Machine-learning estimates, not calculations

Compound, Method, Remark, Work of separation [J/m2]
Ti3Ge(101)/Pd2B(101) interface, estimated r2SCAN+rVV10, -, 3.6
LaSe(100)/MgH2(110) interface, estimated r2SCAN+rVV10, this method failed a lab check: work of separation, 0.91
Fd-3m SrPd2(110) on Fm-3m SrO(100), estimated r2SCAN+rVV10, this method failed a lab check: work of separation, 0.96
Pm-3m HoHg(100) on Fm-3m MnSe(100), estimated r2SCAN+rVV10, this method failed a lab check: work of separation, 2.17
CuZn(110) on a Nb2C(01−11) substrate, estimated r2SCAN+rVV10, "this method has passed no lab check, and failed one on pairs that react", 2.99
IrGe4(10-10)/AlGaN2(010) [wurtzite (10-10)] interface, estimated r2SCAN+rVV10, this method failed a lab check: work of separation, 1.81
La4Ti3O12(10-14)/MgSe(100) interface, estimated r2SCAN+rVV10, -, 0.68
In(101)/Ir3Si(110) interface, estimated r2SCAN+rVV10, -, 3.55